* amorphous S19Se81: ML-r2SCAN+rVV10 (remark: a learned potential made the glass) density 3.79 g/cm³
* a-Ge$_{46}$Sb$_{12}$Te$_{32}$Se$_{10}$ (at.%): ML-r2SCAN+rVV10 (remark: a learned potential made the glass) density 5.45 g/cm³
* a-Si$_{0.55}$La$_{0.45}$O$_{1.2}$N$_{0.38}$: ML-r2SCAN+rVV10 (remark: a learned potential made the glass) density 4.65 g/cm³
* a-(Al$_{2}$O$_{3}$)$_{0.25}$(HfO$_{2}$)$_{0.312}$(ZrO$_{2}$)$_{0.287}$(SiO$_{2}$)$_{0.15}$: ML-r2SCAN+rVV10 (remark: a learned potential made the glass) density 5.43 g/cm³
* amorphous Y41Bi26Si17Ta16 oxide: ML-r2SCAN+rVV10 (remark: a learned potential made the glass) density 6.40 g/cm³
* a-Sb$_{15}$Te$_{21}$Se$_{64}$ (at.%): ML-r2SCAN+rVV10 (remark: a learned potential made the glass) density 5.02 g/cm³
* amorphous Ge20Te39S31Se10: ML-r2SCAN+rVV10 (remark: a learned potential made the glass) density 4.30 g/cm³
* a-Zr$_{0.52}$Si$_{0.26}$Ca$_{0.22}$O$_{1.62}$N$_{0.1}$: ML-r2SCAN+rVV10 (remark: a learned potential made the glass) density 4.18 g/cm³
* amorphous Ge38Sr33Zr24Si5 oxide: ML-r2SCAN+rVV10 (remark: a learned potential made the glass) density 4.53 g/cm³
* a-Ta$_{2}$O$_{5}$–La$_{2}$O$_{3}$ (87 mol% Ta$_{2}$O$_{5}$, 13 mol% La$_{2}$O$_{3}$): ML-r2SCAN+rVV10 (remark: a learned potential made the glass) density 7.44 g/cm³
* a-(In$_{2}$O$_{3}$)$_{0.46}$(WO$_{3}$)$_{0.234}$(SiO$_{2}$)$_{0.175}$(GeO$_{2}$)$_{0.131}$: ML-r2SCAN+rVV10 (remark: a learned potential made the glass) density 6.17 g/cm³
* a-(SnO$_{2}$)$_{0.63}$(Al$_{2}$O$_{3}$)$_{0.171}$(Ga$_{2}$O$_{3}$)$_{0.11}$(Bi$_{2}$O$_{3}$)$_{0.089}$: ML-r2SCAN+rVV10 (remark: a learned potential made the glass) density 6.03 g/cm³
* a-(Al$_{2}$O$_{3}$)$_{0.304}$(Y$_{2}$O$_{3}$)$_{0.243}$(La$_{2}$O$_{3}$)$_{0.191}$(HfO$_{2}$)$_{0.261}$: ML-r2SCAN+rVV10 (remark: a learned potential made the glass) density 5.58 g/cm³
* a-(HfO$_{2}$)$_{0.773}$(Al$_{2}$O$_{3}$)$_{0.196}$(Nb$_{2}$O$_{5}$)$_{0.031}$: ML-r2SCAN+rVV10 (remark: a learned potential made the glass) density 7.66 g/cm³
* a-(B$_{2}$O$_{3}$)$_{0.526}$(Y$_{2}$O$_{3}$)$_{0.198}$(ZrO$_{2}$)$_{0.276}$: ML-r2SCAN+rVV10 (remark: a learned potential made the glass) density 3.66 g/cm³
* a-Ge$_{43}$As$_{21}$Te$_{36}$ (at.%): ML-r2SCAN+rVV10 (remark: a learned potential made the glass) density 5.34 g/cm³
* amorphous Co$_{91}$Zr$_{9}$ alloy (at.%): ML-r2SCAN meta-GGA (remark: a learned potential made the glass) density 8.64 g/cm³
* amorphous Zn64Hf15Ga12Cu9 oxide: ML-r2SCAN+rVV10 (remark: a learned potential made the glass) density 6.33 g/cm³
* a-(SiO$_{2}$)$_{0.649}$(Ta$_{2}$O$_{5}$)$_{0.216}$(B$_{2}$O$_{3}$)$_{0.135}$: ML-r2SCAN+rVV10 (remark: a learned potential made the glass) density 4.00 g/cm³
* a-(SnO$_{2}$)$_{0.42}$(BaO)$_{0.306}$(In$_{2}$O$_{3}$)$_{0.153}$(Al$_{2}$O$_{3}$)$_{0.121}$: ML-r2SCAN+rVV10 (remark: a learned potential made the glass) density 5.71 g/cm³
* amorphous Al68Hf32 oxide: ML-r2SCAN+rVV10 (remark: a learned potential made the glass) density 5.67 g/cm³
* a-Sn$_{22}$Ge$_{13}$Si$_{27}$Te$_{38}$ (at.%): ML-r2SCAN+rVV10 (remark: a learned potential made the glass) density 5.09 g/cm³
* a-Ga$_{13}$Ge$_{24}$As$_{17}$Se$_{46}$ (at.%): ML-r2SCAN+rVV10 (remark: a learned potential made the glass) density 4.73 g/cm³
* amorphous Fe$_{64}$Si$_{8}$B$_{28}$ alloy (at.%): ML-r2SCAN meta-GGA (remark: a learned potential made the glass) density 6.88 g/cm³